Approximate values: calculated results with some random noise added.

For the ScNi₂Ga/CdTe(110) interface (remark: this method failed its lab check), the approximate r2SCAN with HSE06 band edges electron injection barrier is -0.1 eV.
In approximate r2SCAN+rVV10 with HSE06 band edges, the electron injection barrier associated with Tc(0001) [P6₃/mmc] on YOF(0001) [R-3m] (remark: this method failed a lab check: a barrier's change between two metals on one substrate) is about 2.71 eV.
Next is RuAl(110) [Pm-3m] on CrSBr(001) [Pmmn] (remark: this method failed a lab check: a barrier's change between two metals on one substrate), where approximate r2SCAN+rVV10 with HSE06 band edges puts the electron injection barrier at 0.3 eV.
Q: What is the approximate r2SCAN+rVV10 with HSE06 band edges electron injection barrier for the BeO(10−10)/Tl(0001) interface? A: 4.54 eV.
Result for Pt₆Si₅(001) [P2₁/m] on CaMg₂Sb₂(0001) [P-3m1] (remark: this method failed a lab check: a barrier's change between two metals on one substrate), approximate r2SCAN+rVV10 with HSE06 band edges level, electron injection barrier: 0.52 eV.
The electron injection barrier for Fm-3m LaTe(100) on R-3 MgPSe3(0001) (remark: this method failed a lab check: a barrier's change between two metals on one substrate), according to approximate r2SCAN+rVV10 with HSE06 band edges, is 0.75 eV.
At the approximate r2SCAN with HSE06 band edges level, the electron injection barrier for the ZrNi₂Si₂/β-Ga₂O₃(001) interface (remark: this method failed its lab check) is about 0.25 eV.
Result for Hf5Si3 on Si(111), with segregated Ga (remark: this method failed its lab check), approximate r2SCAN with HSE06 band edges level, electron injection barrier: about 0.52 eV.
Method: approximate r2SCAN+rVV10 with HSE06 band edges; property: electron injection barrier; structure: TaS₂(0001) [P6₃/mmc] on Bi₂OS₂(001) [P4/nmm] (remark: this method failed a lab check: a barrier's change between two metals on one substrate); value: about 0.4 eV.
For the RhBi/H-terminated diamond(111) interface (remark: this method failed its lab check), approximate r2SCAN with HSE06 band edges gives the electron injection barrier as 4.96 eV.
When the Hf-terminated SrHfO₃(101)/Pb(111) interface is treated with approximate r2SCAN+rVV10 with HSE06 band edges, the electron injection barrier is 2.85 eV.
